Estimates for ideal, clean interfaces

ML-predicted r2SCAN+rVV10 gives hexagonal V2AlC(0001)/hexagonal BaAl2O4(0001) (remark: this method failed a lab check: work of separation) a work of interfacial separation of 2.7 J m-2.
ML-predicted r2SCAN+rVV10 gives P42/nmc HfO2(001) on Pm-3m CsCl(110) a work of interfacial separation of 0.4 J m-2.
ML-predicted r2SCAN+rVV10 predicts that hexagonal Hf(10-10)/cubic LaBi(100) has a work of interfacial separation of 2 J m-2.
ML-predicted r2SCAN+rVV10 predicts that P21/c Co2Al9(001) on Fd-3m TiW(100) [bcc (100)] has a work of interfacial separation of 4.4 J m-2.
ML-predicted r2SCAN+rVV10 gives R-3m RbTbS2(10-14) on P63mc PbI2(0001) a work of interfacial separation of 0.2 J m-2.
ML-predicted r2SCAN+rVV10 gives Fd-3m HfW2(110) on F-43m AlP(110) (remark: this method failed a lab check: work of separation) a work of interfacial separation of 3.6 J m-2.
ML-predicted r2SCAN+rVV10 predicts that monoclinic Ni5Ge3(110)/tetragonal TiAlN2(001) [rock salt (100)] has a work of interfacial separation of 2.6 J m-2.
ML-predicted r2SCAN+rVV10 gives cubic RuAl(110)/monoclinic Zn2V2O7(110) (remark: this method failed a lab check: work of separation) a work of interfacial separation of 1.6 J m-2.
ML-predicted r2SCAN+rVV10 gives hexagonal TiSe(10-10)/cubic YMg(100) a work of interfacial separation of 1.8 J m-2.
ML-predicted r2SCAN+rVV10 gives cubic Fe4N(111)/orthorhombic ZrGe2(010) a work of interfacial separation of 3.8 J m-2.
ML-predicted r2SCAN+rVV10 predicts that Ir(001) on MoC(10−11) (tungsten carbide structure) (remark: this method has passed no lab check, and failed one on pairs that react) has a work of separation (WoS) of 5.5 J m-2.
ML-predicted r2SCAN+rVV10 predicts that cubic AuZn(100)/trigonal Ac2O3(01-11) (remark: this method failed a lab check: work of separation) has a work of interfacial separation of 1.2 J m-2.